Estimates for ideal, clean interfaces

Ni3N(10-11) [P6322] on BeTe(100) [F-43m] was studied in ML-estimated r2SCAN+rVV10 (remark: this method failed a lab check: work of separation), where its work of separation equals 2.63 J/m2. Within ML-estimated r2SCAN+rVV10, the interface between Tl(0001) and HfO2(001) (baddeleyite type) (remark: this method failed a lab check: a work of adhesion's change between two substrates) is found to have a work of separation of 0.56 J/m2. Within ML-estimated r2SCAN+rVV10, LaMg(100) [Pm-3m] on NbIr3(100) [Pm-3m] is found to have a work of separation of 4.24 J/m2. Fe3Al(100) [Fm-3m] on TiRu(100) [Pm-3m] was studied in ML-estimated r2SCAN+rVV10, where its work of separation equals 4.34 J/m2.